{"formula": "bismuth aluminum telluride BiAl₄Te₃", "sg": "No. 221", "xc": "ML-r2SCAN+rVV10", "Young's modulus (Y) [GPa]": 72}
{"formula": "actinium manganese tungsten oxide Ac₇Mn₇W₅O₄₀", "sg": "No. 14", "case": "300 K", "xc": "ML-r2SCAN+U", "frequency below which phonons contribute 50% of κL [cm⁻¹]": 43.8}
{"formula": "Mn₂Bi₃Sb₃O₁₄", "sg": "No. 166", "xc": "ML-r2SCAN+U", "electron mass m* in the basal (ab) plane [m_0]": 0.69}
{"formula": "Ir-Sn compound Ir₅Sn₇", "sg": "No. 107", "xc": "ML-DFT-r2SCAN", "stiffness matrix element C13 [GPa]": 105}
{"formula": "Ba2CuBiSbAu", "sg": "P1", "xc": "ML-r2SCAN+rVV10", "largest site-resolved magnetic moment [μB]": 0.104}
{"formula": "ordered HfScAsSe₀.₅S₀.₅", "sg": "No. 156", "xc": "ML-r2SCAN+rVV10", "RMS Fermi velocity [×10⁵ m/s]": 4.64}
{"formula": "Al3Ag5B2O10", "sg": "R-3m", "xc": "ML-DFT-r2SCAN", "birefringence magnitude": 0.079}
{"formula": "GaLa₄PSe₂", "sg": "No. 10", "xc": "ML-r2SCAN+rVV10", "maximum Drude plasma frequency [eV]": 2.14}
{"formula": "SnSb₂O₇", "sg": "No. 52", "xc": "ML-DFT-HSE06", "estimated band-gap energy (incl. SOC) [eV]": 2.66}
{"formula": "Rh₁₂Pd₂Al₈Sc₃Hf₃Sr", "sg": "No. 99", "xc": "ML-DFT-r2SCAN", "RMS Fermi velocity [×10⁵ m/s]": 4.49}
{"formula": "Au (001)/Al-terminated Ti₂AlC (0001) interface", "xc": "ML-r2SCAN+rVV10", "remark": "this method failed a lab check", "Young–Dupré contact angle [°]": 0}
{"formula": "MnCo4", "sg": "I4/mmm", "xc": "ML-DFT-r2SCAN", "imaginary dielectric function ε2 (interband only) at 0.5 eV": 51}